Estimated by a model fitted to DFT

At the ML-predicted r2SCAN+rVV10 level, the cubic lanthanum hafnate (110)/cubic copper tantalum selenide (110) interface shows an ideal work of separation (W_sep) of 0.68 J/m2. At the ML-predicted r2SCAN+rVV10 level, the cubic cadmium selenide (100)/spinel zinc chromite (100) interface shows an ideal work of separation (W_sep) of 1.87 J/m2. At the ML-predicted r2SCAN+rVV10 level, the hexagonal scandium diboride (10-11)/tetragonal NbPd3(101) interface shows an ideal work of separation (W_sep) of 3.97 J/m2. At the ML-predicted r2SCAN+rVV10 level, rhodium(111) on Mg-terminated aluminium diboride-structured magnesium diboride (0001) (remark: this method has passed no lab check, and failed one on pairs that react) shows a separation work of 3.88 J/m2. According to ML-predicted r2SCAN+rVV10, the tetragonal lanthanum oxybromide (001)/rhombohedral indium fluoride (11-20) interface has an ideal work of separation (W_sep) of 0.79 J/m2. At the ML-predicted r2SCAN+rVV10 level, the cubic MgAu(110)/tetragonal dicobalt boride (110) interface shows an ideal work of separation (W_sep) of 3.01 J/m2. At the ML-predicted r2SCAN+rVV10 level, Nb(110) on MoN(10−11) (δ-MoN structure) (remark: this method has passed no lab check, and failed one on pairs that react) shows a separation work of 4.35 J/m2. At the ML-predicted r2SCAN+rVV10 level, the cubic titanium nitride (100)/rock-salt mercury polonide (100) interface shows an ideal work of separation (W_sep) of 1.35 J/m2. At the ML-predicted r2SCAN+rVV10 level, the cubic tantalum nitride (100)/CaCu5-type YCo5(11-21) interface shows an ideal work of separation (W_sep) of 3.25 J/m2. According to ML-predicted r2SCAN+rVV10, the B2 YAg(111)/hexagonal tantalum diboride (0001) interface has an ideal work of separation (W_sep) of 3.28 J/m2. According to ML-predicted r2SCAN+rVV10, the tetragonal titanium aluminide (110)/monoclinic CuAl(10-1) interface has an ideal work of separation (W_sep) of 2.97 J/m2. At the ML-predicted r2SCAN+rVV10 level, the β′-NbRu(110)/orthorhombic Y4C5(010) interface shows an ideal work of separation (W_sep) of 3.92 J/m2. According to ML-predicted r2SCAN+rVV10, the hexagonal Zr5Ge3(10-10)/half-Heusler VFeSb(110) interface (remark: this method failed a lab check: work of separation) has an ideal work of separation (W_sep) of 3.51 J/m2. At the ML-predicted r2SCAN+rVV10 level, the NiAs-type rhodium monotelluride (10-11)/orthorhombic nickel germanide (101) interface shows an ideal work of separation (W_sep) of 2.37 J/m2. According to ML-predicted r2SCAN+rVV10, the B2 ErMg(111)/CsCl-type PrCd(100) interface has an ideal work of separation (W_sep) of 2.06 J/m2. At the ML-predicted r2SCAN+rVV10 level, the D03 triiron aluminide (110)/cubic rubidium fluoride (100) interface (remark: this method failed a lab check: work of separation) shows an ideal work of separation (W_sep) of 0.53 J/m2. According to ML-predicted r2SCAN+rVV10, R-3m B(01-12) on P63/mmc BaNiO3(11-20) has an ideal work of separation (W_sep) of 2.79 J/m2. According to ML-predicted r2SCAN+rVV10, the orthorhombic phosphorus(010)/zinc-blende beryllium telluride (110) interface has an ideal work of separation (W_sep) of 0.22 J/m2. According to ML-predicted r2SCAN+rVV10, the bcc vanadium(100)/orthorhombic chrome carbide (001) interface has an ideal work of separation (W_sep) of 4.89 J/m2. At the ML-predicted r2SCAN+rVV10 level, Fm-3m Au(111) on R-3m Pt2Te3(0001) shows an ideal work of separation (W_sep) of 1.04 J/m2. At the ML-predicted r2SCAN+rVV10 level, the D022 NbGa3(112)/fcc platinum(110) interface shows an ideal work of separation (W_sep) of 4.36 J/m2. According to ML-predicted r2SCAN+rVV10, the cubic Mo3Ge(100)/orthorhombic Si2CN4(100) interface (remark: this method failed a lab check: work of separation) has an ideal work of separation (W_sep) of 1.96 J/m2. At the ML-predicted r2SCAN+rVV10 level, the hexagonal boron nitride (0001)/cubic sodium sulfide (111) interface shows an ideal work of separation (W_sep) of 0.26 J/m2. At the ML-predicted r2SCAN+rVV10 level, P63/mmc Pt2B(0001) on P63/m Si3N4(10-10) (remark: this method failed a lab check: work of separation) shows an ideal work of separation (W_sep) of 2.49 J/m2.